Estimates for ideal, clean interfaces

With surrogate r²SCAN+rVV10, we obtain for Cmcm TiSi2(021) on Pm-3m ScRh3(110) a work of separation per unit area of 5.1 J/m². Calculations on Gd₂BiO₂(001) (I4/mmm)/FePt(001) (P4/mmm) with surrogate r²SCAN+rVV10 yield a work of separation per unit area of 3.5 J/m².